Machine-learning estimates:

When SrO (100) on top of GaAsO4 (0001) is calculated with ML-r2SCAN+rVV10 with HSE06 band edges, the ΔE_v (SrO relative to GaAsO4) is 1.9 eV.

We ran ML-r2SCAN+rVV10 with HSE06 band edges on ZnO (10-10) on top of KAlF4 (001) and found that its ΔE_v (ZnO relative to KAlF4) is 2.0 eV.

When orthorhombic BaTiO3 (010) on top of MgAl2O4 (110), lattice match 2 is calculated with ML-r2SCAN+rVV10 with HSE06 band edges, the ΔE_v (BaTiO3 relative to MgAl2O4) is 0.4 eV.

When P63/mmc MoSe2(0001) on Pnma Sb2Se3(100) is calculated with ML-r2SCAN+rVV10 with HSE06 band edges, the ΔE_v (MoSe2 relative to Sb2Se3) is 0.1 eV.

When KF (100) on top of YPO4 (100) is calculated with ML-r2SCAN+rVV10 with HSE06 band edges, the ΔE_v (KF relative to YPO4) is -1.4 eV.

We ran ML-r2SCAN+rVV10 with HSE06 band edges on Immm K2PtS2(001) on Pmc21 ScAlN2(010) [wurtzite (10-10)] and found that its ΔE_v (K2PtS2 relative to ScAlN2) is -0.1 eV.

We ran ML-r2SCAN+rVV10 with HSE06 band edges on ThS2 (011) on top of CoCr2O4 (110) and found that its ΔE_v (ThS2 relative to CoCr2O4) is 0.7 eV.

We ran ML-r2SCAN+rVV10 with HSE06 band edges on SrBi2O4 (100) on top of Ge (110), lattice match 3 and found that its ΔE_v (SrBi2O4 relative to Ge) is -2.5 eV.